Calculated results with some random noise added

We ran approximate HSE06 on the Va_N–Ge_Al complex in 2H-AlN and found that its binding energy (positive if they attract) (between neutral defects) is 2.44 eV.
We ran approximate HSE06 on the P_Si–B_C complex in 4H-SiC [P6_3mc] and found that its binding energy (positive if they attract) (Fermi level at the conduction band's bottom) is 1.37 eV.
We ran approximate HSE06 on La on Hf's site next to Zr on Hf's site in HfO2 [Pca21] (remark: the host may rearrange around La_Hf–Zr_Hf(+2); the host may rearrange around La_Hf(+2)) and found that its binding energy (positive if they attract) (La_Hf(+2) + Zr_Hf(0) → La_Hf–Zr_Hf(+2)) is -0.02 eV.
We ran approximate HSE06 on the F_i–Sn_In complex in InGaZnO4 [P2/m] (an ordered alloy) (remark: Sn_In–F_i(0) is lower with its parts further apart; Sn_In–F_i can rearrange into a lower defect; F_i can rearrange into a lower defect) and found that its binding energy (positive if they attract) (between neutral defects) is 2.06 eV.
We ran approximate HSE06 on the Va_Zn–Li_Zn complex in wurtzite ZnO (remark: Li_Zn probably holds its hole too weakly here) and found that its binding energy (positive if they attract) (Li_Zn(-1) + v_Zn(-1) → Li_Zn–v_Zn(-2)) is 0.27 eV.
When the Ti_Al–Ga_Al complex in corundum (Al2O3) is calculated with approximate HSE06, the binding energy (positive if they attract) (Fermi level at the valence band's top) is -0.36 eV.
We ran approximate HSE06 on the Li_Ga–Ca_Ga complex in monoclinic Ga2O3 and found that its binding energy (positive if they attract) (Ca_Ga(-1) + Li_Ga(+1) → Ca_Ga–Li_Ga(0)) is 1.66 eV.
When the Al_Hf–Al_Hf complex in HfZrO4 [Pc] (an ordered alloy) is calculated with approximate HSE06, the binding energy (positive if they attract) (Al_Hf(-1) + Al_Hf(-1) → Al_Hf–Al_Hf(-2)) is 0.42 eV.